Estimates for ideal, clean interfaces

We ran surrogate r²SCAN+rVV10 on TiO (20-1) on PtCoO<sub>2</sub> (01-12) and found that its W<sub>sep</sub> is 3.27 J m-2.

When LiPb (10-11) on V<sub>6</sub>Si<sub>5</sub> (010) is calculated with surrogate r²SCAN+rVV10, the W<sub>sep</sub> is 1.72 J m-2.

We ran surrogate r²SCAN+rVV10 on SrTl (110) on MgPd (111) and found that its W<sub>sep</sub> is 2.07 J m-2.

When Er (10-10) on IrSi (011) is calculated with surrogate r²SCAN+rVV10, the W<sub>sep</sub> is 4.27 J m-2.

When Cs (111) on Cr<sub>2</sub>O<sub>3</sub> (0001) is calculated with surrogate r²SCAN+rVV10 (remark: this method failed a lab check: work of separation), the W<sub>sep</sub> is 1.52 J m-2.

When Na<sub>2</sub>S<sub>5</sub> (001) on MoO<sub>3</sub> (100) is calculated with surrogate r²SCAN+rVV10, the W<sub>sep</sub> is 0.53 J m-2.

When Cr<sub>2</sub>AlC (0001) on Pt<sub>3</sub>Si (110) is calculated with surrogate r²SCAN+rVV10, the W<sub>sep</sub> is 4.96 J m-2.

When Cu (100) on ErAuSn (110) is calculated with surrogate r²SCAN+rVV10 (remark: this method failed a lab check: work of separation), the W<sub>sep</sub> is 2.55 J m-2.